- In₄Te₂As (space group R3̄m): ML-r²SCAN+rVV10 formation enthalpy -0.28 eV atom⁻¹
- Hf₆Sn₂Ge (space group I4₁/amd): ML-r²SCAN formation enthalpy -0.48 eV atom⁻¹
- MgAlGa (space group Pnma): ML-r²SCAN+rVV10 formation enthalpy -0.11 eV atom⁻¹
- RbZnTlF₆ (space group Imma): ML-r²SCAN formation enthalpy -2.45 eV atom⁻¹
- Bi₄As₅Se₈ (space group P3̄m1): ML-r²SCAN formation enthalpy -0.22 eV atom⁻¹
- Sr4AlFe2RhO12 (space group Fm-3m): ML-r²SCAN+U formation enthalpy -2.36 eV atom⁻¹
- La₃₆Cr₅MoS₇₂ (space group P1̄): ML-r²SCAN formation enthalpy -2.06 eV atom⁻¹
- ZnCdIn2SnSeO9 (space group C2/c): ML-r²SCAN+U formation enthalpy -1.56 eV atom⁻¹
- Be15SnSi16As16P16 (space group C2): ML-r²SCANh formation enthalpy -0.33 eV atom⁻¹
- K₆(SeO₅)(SeO₄) (space group P4₁2₁2): ML-r²SCAN formation enthalpy -1.49 eV atom⁻¹
- V₂Pd₄P₃ (space group C2/m): ML-r²SCAN formation enthalpy -0.57 eV atom⁻¹
- ordered Ba₀.₅Ca₀.₅O₂ (space group P2₁/c): ML-HSEsol formation enthalpy -2.00 eV atom⁻¹